{"compound": "orthorhombic Au2GeSb", "space_group": "Pmmn", "method": "ML-GGA-PBEsol", "shear modulus [GPa]": 21.8}
{"compound": "orthorhombic CaPt2Ga", "space_group": "Pmmn", "method": "ML-r²SCAN", "shear modulus [GPa]": 30.0}
{"compound": "LiY6S8", "space_group": "Fm-3m", "method": "ML-r²SCAN", "shear modulus [GPa]": 51}
{"compound": "trigonal Sn2As2S5", "space_group": "P-3m1", "method": "ML-r²SCAN", "shear modulus [GPa]": 17.8}
{"compound": "trigonal Mo6C5", "space_group": "P3", "method": "ML-r²SCAN", "shear modulus [GPa]": 180}
{"compound": "monoclinic NbMo6Sn5", "space_group": "P2/m", "method": "ML-r²SCAN", "shear modulus [GPa]": 69}
{"compound": "monoclinic Sr4CaGe8Pd3O24", "space_group": "C2/c", "method": "ML-r²SCAN", "shear modulus [GPa]": 38.1}
{"compound": "triclinic BiSbMo6Se10", "space_group": "P-1", "method": "ML-r²SCAN+rVV10", "shear modulus [GPa]": 30.0}
{"compound": "Sr5Sn2Te2", "space_group": "Cmce", "method": "ML-r²SCAN+rVV10", "shear modulus [GPa]": 21.5}
{"compound": "Ru4GaGe3", "space_group": "R3", "method": "ML-r²SCAN+rVV10", "shear modulus [GPa]": 89}
{"compound": "Ce2PaO6", "space_group": "Immm", "method": "ML-r²SCAN", "shear modulus [GPa]": 85}
{"compound": "monoclinic La3GdIn4O12", "space_group": "P2", "method": "ML-r²SCAN", "shear modulus [GPa]": 61}